Approximate values from a learned model for known or invented materials (not first-principles results)

Compound	Symmetry	Case	Functional	Remark	(1−/0) defect level above the top of the valence band [eV]
rhombohedral Li$_{4}$N$_{2}$Sr	R-3m, rhombohedral	Li-on-Sr antisite	ML-HSE06	further charges may be stable	0.3